Estimates, from a fitted model

For each compound: ML-estimated transverse sound velocity [km/s]; ML-estimated volume per atom [Å³]; ML-estimated formation enthalpy [eV per atom]
Pr0.99Sm0.01Ru2Si2 (I4/mmm) | 3.18 17.15 -0.9
ZnBr2Cl4 | 1.35 30.3 -0.66
TiB0.788Cd1.182 | 3.18 15.15 -0.51
CeNi3C (Pm-3m) | 2.55 12.94 -0.40
Mn3MoO6 | 2.91 11.90 -2.0
In0.14Ga0.86P | 3.42 21.1 -0.49
Zn7P10 | 3.37 18.13 -0.33
ordered Si0.75Sn0.25Te | 1.75 28.5 -0.19
K2AgN | 1.83 24.6 -0.07
Ti2CTe | 3.65 15.09 -0.9
Mn4Co | 3.27 12.51 -0.09
Sr2CdSb2 (P6_3/mmc) | 2.03 33.2 -0.9
Ge0.9Bi0.1Te | 1.82 27.8 -0.21
Pb3Cr2(SiO4)3 | 2.99 12.65 -2.4
Eu0.94Au0.06Mn2N2 | 3.07 13.47 -0.8
MgSb | 2.27 27.2 -0.37